monoclinic Au9 Pd3 Y1 (space group #12) by ML-r2SCAN meta-GGA → reflectance at a wavelength of 633 nm 58.3 %
Rb2TcF6 (space group P-3m1), (10-13) surface, from the bulk band edges by ML-HSE06 hybrid DFT → electron affinity χ 3.27 eV
CaP (10-10) with a MnF₂ (100) overlayer by ML-r2SCAN+rVV10 with HSE06 band edges → conduction band offset ΔEc (positive if lower in CaP) 0.92 eV
tetragonal Ag1 Ca1 Ni1 P1 (space group #129) by ML-r2SCAN meta-GGA → elastic tensor component C66 32.5 GPa
orthorhombic Ag1 Ba1 Sc1 Se3 (space group #63), T = 300 K by ML-r2SCAN+rVV10 → v_median of heat-carrying phonons 1.89 km/s
trigonal K6 O7 Si2 (space group #147) by ML-DD-r2SCANH with spin-orbit coupling → difference between the lowest direct and fundamental band gaps (E_dir − Eg) in DD-r2SCANH 0.041 eV
tetragonal Pt12 Sn1 V3 (space group #123) by ML-r2SCAN meta-GGA → atomization energy per atom 5.85 eV per atom
triclinic As1 Ca1 In1 O5 (space group #2) by ML-r2SCAN meta-GGA → strongest IR peak position 725 1/cm
orthorhombic Bi2 Mg15 Pd6 Sn1 (space group #69) by ML-r2SCAN meta-GGA → solar energy absorption of an opaque layer 33.3 %
orthorhombic Ga1 Li1 N4 Pu2 (space group #63) by ML-r2SCAN meta-GGA → density of states at the Fermi energy 0.140 per eV per atom
orthorhombic Ca1 Mg4 Pt2 Yb1 (space group #38) by ML-r2SCAN meta-GGA → wavelength of the dip in reflectivity 477 nm
B5C36P5 (space group Cm) by ML-r2SCAN meta-GGA → D(EF) 0.0524 per eV per atom
hexagonal Al4 La1 Mg1 (space group #191), neutral La vacancy defect, μ_La at the La-rich limit by ML-r2SCAN meta-GGA → total moment difference (final − initial) -0.01 Bohr magnetons
tetragonal Ag1 Al1 Bi2 Ca1 (space group #119) by ML-r2SCAN meta-GGA → elastic tensor component C33 63 GPa
monoclinic Ni2 Pd5 Sc4 (space group #10) by ML-r2SCAN meta-GGA → characteristic Debye temperature Θ 304 K
orthorhombic Ge2 Mn5 (space group #72) by ML-r2SCAN meta-GGA → magnetic moment per atom 0.004 μB/atom